Surrogate-model predictions

When Sn on Al's site next to Te on N's site in wurtzite AlN is calculated with estimated HSE06, the binding energy at E_F = mid-gap is -0.56 eV.